Values estimated by a neural network

amorphous silver-germanium-sulfur (33 at.% Ag, 27 at.% Ge and 40 at.% S)
functional: ML-r2SCAN+rVV10
remark: a learned potential made the glass
Young's modulus: 42.6 GPa

amorphous Si72B16Zr12 oxynitride with 56% N
functional: ML-r2SCAN+rVV10
remark: a learned potential made the glass
Young's modulus: 147 GPa

amorphous Zn29.3Si8.6Sn5.2O56.9
functional: ML-r2SCAN+rVV10
remark: a learned potential made the glass
Young's modulus: 93 GPa

amorphous nickel-tantalum-hafnium (79 at.% Ni, 11 at.% Ta and 10 at.% Hf)
functional: ML-DFT-r2SCAN
remark: a learned potential made the glass; the modulus is about 15% above a fully relaxed glass's
Young's modulus: 132 GPa

amorphous Ti31.1Sc2.7O66.2
functional: ML-r2SCAN+rVV10
remark: a learned potential made the glass
Young's modulus: 125 GPa

amorphous zinc-germanium-sulfur (11 at.% Zn, 32 at.% Ge and 57 at.% S)
functional: ML-r2SCAN+rVV10
remark: a learned potential made the glass
Young's modulus: 30.0 GPa

amorphous Si27.9Zr5.2Al3Mg1.1O45.3N17.6
functional: ML-r2SCAN+rVV10
remark: a learned potential made the glass
Young's modulus: 117 GPa

amorphous Si27.7Hf11.7Mg2.5O11.6N46.5
functional: ML-r2SCAN+rVV10
remark: a learned potential made the glass
Young's modulus: 188 GPa

amorphous P61Pt39 oxide
functional: ML-r2SCAN+rVV10
remark: a learned potential made the glass
Young's modulus: 60 GPa

amorphous Al34.7La9.8O32.7N22.7
functional: ML-r2SCAN+rVV10
remark: a learned potential made the glass
Young's modulus: 140 GPa

amorphous aluminum-tellurium-selenium (14 at.% Al, 79 at.% Te and 7 at.% Se)
functional: ML-r2SCAN+rVV10
remark: a learned potential made the glass
Young's modulus: 20.5 GPa

amorphous iron-zirconium-boron (72 at.% Fe, 9 at.% Zr and 19 at.% B)
functional: ML-DFT-r2SCAN
remark: a learned potential made the glass; the modulus is about 15% above a fully relaxed glass's
Young's modulus: 156 GPa

amorphous arsenic-nitrogen (46 at.% As and 54 at.% N, 2.686 g/cc)
functional: ML-r2SCAN+rVV10
remark: a learned potential made the glass
Young's modulus: 112 GPa

amorphous Ge15Sb38In7Se40
functional: ML-r2SCAN+rVV10
remark: a learned potential made the glass
Young's modulus: 28.5 GPa

amorphous germanium-antimony-selenium (46 at.% Ge, 22 at.% Sb and 32 at.% Se)
functional: ML-r2SCAN+rVV10
remark: a learned potential made the glass
Young's modulus: 38.1 GPa

amorphous gallium-tellurium-selenium (6 at.% Ga, 85 at.% Te and 9 at.% Se)
functional: ML-r2SCAN+rVV10
remark: a learned potential made the glass
Young's modulus: 19.4 GPa

amorphous magnesium-zirconium-zinc (51 at.% Mg, 29 at.% Zr and 20 at.% Zn)
functional: ML-DFT-r2SCAN
remark: a learned potential made the glass; the modulus is about 15% above a fully relaxed glass's
Young's modulus: 61 GPa

amorphous Hf45La41Si10Zn4 oxide
functional: ML-r2SCAN+rVV10
remark: a learned potential made the glass
Young's modulus: 103 GPa

amorphous arsenic-tellurium-sulfur (41 at.% As, 14 at.% Te and 45 at.% S)
functional: ML-r2SCAN+rVV10
remark: a learned potential made the glass
Young's modulus: 16.3 GPa

amorphous Sb37Te42S21
functional: ML-r2SCAN+rVV10
remark: a learned potential made the glass
Young's modulus: 20.5 GPa

amorphous Al37La36Si27 oxide
functional: ML-r2SCAN+rVV10
remark: a learned potential made the glass
Young's modulus: 87 GPa

amorphous Zn24.2B15.4Sn4.4O56
functional: ML-r2SCAN+rVV10
remark: a learned potential made the glass
Young's modulus: 85 GPa

amorphous Si22.9Ge12.3O53.1N11.7
functional: ML-r2SCAN+rVV10
remark: a learned potential made the glass
Young's modulus: 80 GPa

amorphous nickel-copper-aluminum (52 at.% Ni, 43 at.% Cu and 5 at.% Al)
functional: ML-DFT-r2SCAN
remark: a learned potential made the glass; the modulus is about 15% above a fully relaxed glass's
Young's modulus: 107 GPa